Estimated by a model fitted to DFT

Calculations on Cl replacing an O atom paired with In in place of one Zr atom in monoclinic ZrO2 with ML-HSE06 (remark: shallow levels aren't counted) yield a transition level above valence band (0/-1) of 4.94 eV.

Calculations on Cl substituting for O immediately neighbouring the Cr_i defect in β-Ga2O3 with surrogate HSE06 yield a binding energy (Fermi level at the conduction band's bottom) of 0.03 eV.

Calculations on N_int [-3] in monoclinic HfO2 with estimated r2SCAN yield a hopping barrier for long-range diffusion of 2.34 eV.

With ML-HSE06, we obtain for the Mo-on-Al substitution as a nearest neighbour of I on the O sublattice in θ-Al2O3 (C2/m) (remark: shallow levels aren't counted) a transition level for +2/+1 relative to the VBM of 3.04 eV.

Calculations on Cl at an O site paired with Y at a La site in rhombohedral LaAlO3 with ML-estimated HSE06 yield a binding energy for all-neutral constituents of 0.21 eV.

With ML-estimated HSE06, we obtain for Pt substituting for C as a nearest neighbour of the Re_C substitutional defect in diamond a binding energy (positive if they attract) (Pt_C(+1) + Re_C(+2) → Pt_C–Re_C(+3)) of 2.12 eV.

With surrogate r2SCAN, we obtain for the +3 state of the Cr interstitial in SnO (tetragonal) a migration barrier of 0.99 eV.

Calculations on Re substituting for In and a single P atom replacing O on neighbouring sites in crystalline InGaZnO4, with Ga and Zn ordered in rows with estimated HSE06 yield a binding energy evaluated at the valence band's top of -3.7 eV.

Calculations on an Al_Sr substitution paired with phosphorus at an oxygen site in tetragonal SrTiO3 with ML-predicted HSE06 yield a reaction energy gain for Al_Sr(+1) + P_O(+1) → Al_Sr–P_O(+2) of 1.02 eV.

Calculations on Zr on the Ga sublattice as a nearest neighbour of C at a site normally held by N in wurtzite GaN with estimated HSE06 (remark: shallow levels aren't counted) yield a thermodynamic +1/0 level above the valence band of 0.34 eV.

Calculations on the V_Ga defect directly beside a single Mn interstitial in zinc-blende GaP with ML-estimated HSE06 yield a charge-conserving binding energy for v_Ga(0) + Mn_i(+1) → v_Ga–Mn_i(+1) of 2.27 eV.

With estimated HSE06, we obtain for the Si_Zn-K_i complex in sphalerite ZnSe a neutral binding energy of 0.32 eV.